Machine-learning estimates, not calculations

When L12 ScRh3 (111) on D019 Ti3Al (10-10) is calculated with surrogate r2SCAN+rVV10, the work per unit area to separate the interface into two free surfaces is 5.2 J m⁻².
When CsCl-type TbMg (110) on hexagonal SrPd5 (0001) is calculated with surrogate r2SCAN+rVV10, the work per unit area to separate the interface into two free surfaces is 3.83 J m⁻².
We ran surrogate r2SCAN+rVV10 on tetragonal Nb3Si2 (110) on monoclinic MgV2O6 (001) (remark: this method failed a lab check: work of separation) and found that its work per unit area to separate the interface into two free surfaces is 2.67 J m⁻².
When cubic LaH2 (110) on orthorhombic InS (010) is calculated with surrogate r2SCAN+rVV10 (remark: this method failed a lab check: work of separation), the work per unit area to separate the interface into two free surfaces is 2.21 J m⁻².